Estimates, from a fitted model

ML-estimated melting temperature [K]:
NaSbO2: 951
tellurium disulfide (TeS$_2$): 567
WSi$_8$: 1516
SbAsSe$_3$: 753
EuPt: 1849
Na3Cs2Hg2Au3Cl18: 589
ZrBa$_2$ (Imma): 1001
praseodymium borate (PrBO$_3$): 1829
Mn$_5$P$_3$: 1431
KIn: 790
Ca2CdGe2O7: 1555
AgZnLa$_{0.8}$In$_{0.2}$Se$_3$: 1299
CuAg$_2$: 1175
CdHo: 1462
Pb(SO3)2 (P21/c): 734
Rb$_2$SnCl$_4$ (I4/mmm): 694
Na2BeI4: 636
K2SCl6: 728
TiBI: 1589
MgGe: 977
Na$_8$TiO$_6$: 1259
Li6Si2Te7: 898
K$_{0.97}$Cs$_{0.03}$Tl$_{0.84}$Cl$_3$: 601
indium(III) chloride (InCl$_3$) (C2/m): 680
F$_4$Rb$_2$Sr: 1196
LiIn5Hg2S10: 1188
GaSn$_2$ (Pnma): 446
Ba6Dy4Zr3O18: 2810
Er26Os8In9: 1539
V$_2$Mo: 2251
NaSb$_2$: 727
Tl2HgO2: 766